Surrogate-model predictions for possibly hypothetical materials (not simulated directly).

[ML-r2SCAN] Al4AsP3 [P-43m]: ε(0) = 10
[ML-r2SCAN+U] cubic Ca₂MnO₆Ti [Fm3̄m] (remark: without LO-TO splitting): ω_max(Γ) = 851 cm⁻¹